Estimated by a model fitted to DFT

Within ML-predicted HSE06, a nearest-neighbor pair of tin replacing a molybdenum atom and a N_S substitution in bulk 2H-MoS2 is found to have a binding energy for E_F pinned at the valence band's top of 0.24 eV.